Estimated by a model fitted to DFT

| formula | theory | remark | work per unit area to separate the interface into two free surfaces [J/m2] |
|---|---|---|---|
| I4/m Ti4O5(100) on I41/a CaWO4(101) | estimated r2SCAN+rVV10 | this method failed a lab check: work of separation | 1.1 |
| film of CoSi2(110) on Sr2GeSe4(010) | estimated r2SCAN+rVV10 | this method failed a lab check: work of separation | 0.96 |